Predictions of a model fitted to DFT (not first-principles results)

cobalt niobate (CoNb2O6) in #9
functional: ML-r²SCANh
remark: without LO-TO splitting
maximum zone-center phonon frequency (no LO-TO splitting): 888 cm-1

Ba1 Cu1 Np1 S6 Sc1 in #7
functional: ML-HSEsol
remark: without LO-TO splitting
maximum zone-center phonon frequency (no LO-TO splitting): 388 cm-1

B6 In1 Ni1 O18 Sr6 in #2
functional: ML-r²SCAN+U
remark: without LO-TO splitting
maximum zone-center phonon frequency (no LO-TO splitting): 1341 cm-1

Cu2Ti(PO4)2(OAu)2·4H2O in #14
functional: ML-r²SCAN
remark: without LO-TO splitting
maximum zone-center phonon frequency (no LO-TO splitting): 3727 cm-1

La2PdO5 in Pnma
functional: ML-HSE
remark: without LO-TO splitting
maximum zone-center phonon frequency (no LO-TO splitting): 661 cm-1

Mo7 N8 O24 Ta8 Ti1 in #1
functional: ML-HSE
remark: without LO-TO splitting
maximum zone-center phonon frequency (no LO-TO splitting): 918 cm-1

Ni1 Sb2 Y1 in #63
functional: ML-r²SCAN
remark: without LO-TO splitting
maximum zone-center phonon frequency (no LO-TO splitting): 224 cm-1

Ge3 Nb5 Ni1 in #193
functional: ML-r²SCAN
remark: without LO-TO splitting
maximum zone-center phonon frequency (no LO-TO splitting): 319 cm-1

LiHfPtAl in F-43m
functional: ML-r²SCAN+rVV10
remark: without LO-TO splitting
maximum zone-center phonon frequency (no LO-TO splitting): 418 cm-1

Sr3La4O9 in R3
functional: ML-r²SCAN
remark: without LO-TO splitting
maximum zone-center phonon frequency (no LO-TO splitting): 565 cm-1

Cs4 F12 Ga1 Na2 Sc1 in #166
functional: ML-r²SCAN
remark: without LO-TO splitting
maximum zone-center phonon frequency (no LO-TO splitting): 530 cm-1

Ba1 Cr2 Lu2 O7 in #139
functional: ML-r²SCAN+U
remark: without LO-TO splitting
maximum zone-center phonon frequency (no LO-TO splitting): 697 cm-1

MgMo2O4 in Cm
functional: ML-r²SCAN+U
remark: without LO-TO splitting
maximum zone-center phonon frequency (no LO-TO splitting): 635 cm-1

Hf3SnO8 in P2
functional: ML-r²SCAN
remark: without LO-TO splitting
maximum zone-center phonon frequency (no LO-TO splitting): 766 cm-1

F12 Hf3 O1 Rb2 in #166
functional: ML-r²SCAN
remark: without LO-TO splitting
maximum zone-center phonon frequency (no LO-TO splitting): 675 cm-1

Li3Al2Si2 in Immm
functional: ML-r²SCAN
remark: without LO-TO splitting
maximum zone-center phonon frequency (no LO-TO splitting): 462 cm-1

Ba3 Hf2 S7 in #136
functional: ML-r²SCAN+rVV10
remark: without LO-TO splitting
maximum zone-center phonon frequency (no LO-TO splitting): 425 cm-1

Cu6 Ge1 La6 O20 Tm2 in #14
functional: ML-r²SCAN
remark: without LO-TO splitting
maximum zone-center phonon frequency (no LO-TO splitting): 712 cm-1

Ir1 O14 P4 Ti1 in #4
functional: ML-r²SCAN+U
remark: without LO-TO splitting
maximum zone-center phonon frequency (no LO-TO splitting): 1274 cm-1

Au13 Pd4 Y6 in #129
functional: ML-r²SCAN
remark: without LO-TO splitting
maximum zone-center phonon frequency (no LO-TO splitting): 191 cm-1

TaSiPd7 in R-3
functional: ML-r²SCAN
remark: without LO-TO splitting
maximum zone-center phonon frequency (no LO-TO splitting): 287 cm-1

Ca4 Mo1 O9 Si1 in #4
functional: ML-HSE
remark: without LO-TO splitting
maximum zone-center phonon frequency (no LO-TO splitting): 1017 cm-1

La2Ni(H2P2O7)2·2H2O in #2
functional: ML-r²SCAN+U+rVV10
remark: without LO-TO splitting
maximum zone-center phonon frequency (no LO-TO splitting): 3608 cm-1

F6 Na1 Rb2 V1 in #166
functional: ML-r²SCAN+U
remark: without LO-TO splitting
maximum zone-center phonon frequency (no LO-TO splitting): 548 cm-1